A fitted model's guesses for real and hypothetical materials (not simulated directly).

crystal	theory	remark	hole barrier from β-Al₁.₂₅Ga₀.₇₅O₃ into β-Al₀.₂₅In₀.₂₅Ga₁.₅O₃ [eV]
β-Al1.25Ga0.75O3/β-Al0.25In0.25Ga1.5O3 on β-Al0.75In0.5Ga0.75O3(001)	an ML model of a dielectric-dependent hybrid with spin–orbit coupling	this method failed a lab check	-0.16